Crystal; Theory; Remark; Young contact angle θ_Y [°]
Co(0001) on top of B-ended aluminium diboride-structured NbB₂(0001); ML-r2SCAN+rVV10; this method failed a lab check; 47
Bi(0001) on top of Fe2P-structured Pd₂Si(112̄1); ML-r2SCAN+rVV10; this method failed a lab check; 0
Ni(001) on top of lithiophosphate-structured Li₃PO₄(010); ML-r2SCAN+rVV10; this method failed a lab check; 137
Co(0001) on Pd2Si(10−11) (Fe2P structure); ML-r2SCAN+rVV10; this method failed a lab check; 78